formula & theory & remark & estimated Tauc gap energy ET [eV] \\
\hline
glassy TeO2-SiO2 (molar ratio 62:38) & ML-r2SCAN with HSE06's shift & a learned potential made the glass; this method failed a lab check & 3.71 \\
glassy Zr0.64B0.36O0.84N0.66 & ML-r2SCAN with HSE06's shift & a learned potential made the glass; this method failed a lab check & 3.40 \\
glassy Si0.76Zr0.24O1.22N0.52 & ML-r2SCAN with HSE06's shift & a learned potential made the glass; this method failed a lab check & 4.09 \\
amorphous Ti36Hf35Cu29 oxide & ML-r2SCAN with HSE06's shift & a learned potential made the glass; this method failed a lab check & 3.95 \\
glassy SiO2–Al2O3–HfO2 (51.8 mol% SiO2, 17.6 mol% Al2O3, 30.6 mol% HfO2) & ML-r2SCAN with HSE06's shift & a learned potential made the glass; this method failed a lab check & 6.11 \\
glassy Si0.54Ti0.46O0.96N0.69 & ML-r2SCAN with HSE06's shift & a learned potential made the glass; this method failed a lab check & 3.37 \\
glassy SiO2–B2O3–CaO–Bi2O3 (50 mol% SiO2, 23.7 mol% B2O3, 18.4 mol% CaO, 7.9 mol% Bi2O3) & ML-r2SCAN with HSE06's shift & a learned potential made the glass; this method failed a lab check & 5.10 \\
glassy Bi21Te35S44 (at.%) & ML-r2SCAN with HSE06's shift & a learned potential made the glass; this method failed a lab check & 0.94 \\
glassy HfO2–Al2O3–SiO2 (57.5 mol% HfO2, 19.8 mol% Al2O3, 22.8 mol% SiO2) & ML-r2SCAN with HSE06's shift & a learned potential made the glass; this method failed a lab check & 5.83 \\
glassy Hf0.85Pb0.15O1.13N0.48 & ML-r2SCAN with HSE06's shift & a learned potential made the glass; this method failed a lab check & 3.24 \\
glassy Ge$_{24.6}$Hf$_{8.5}$Si$_{5.4}$O$_{30.8}$N$_{30.8}$ & ML-r2SCAN with HSE06's shift & a learned potential made the glass; this method failed a lab check & 3.54 \\
glassy WO3–B2O3 (75 mol% WO3, 25 mol% B2O3) & ML-r2SCAN with HSE06's shift & a learned potential made the glass; this method failed a lab check & 4.15 \\
amorphous Ti88Zr12 oxynitride with 35% N & ML-r2SCAN with HSE06's shift & a learned potential made the glass; this method failed a lab check & 3.06 \\
glassy SnO2–WO3–Ga2O3 (91.3 mol% SnO2, 6.2 mol% WO3, 2.6 mol% Ga2O3) & ML-r2SCAN with HSE06's shift & a learned potential made the glass; this method failed a lab check & 2.58 \\
amorphous Y72Ga28 oxide & ML-r2SCAN with HSE06's shift & a learned potential made the glass; this method failed a lab check & 4.85 \\
glassy Si0.45Y0.35B0.2O1.46N0.18 & ML-r2SCAN with HSE06's shift & a learned potential made the glass; this method failed a lab check & 5.56 \\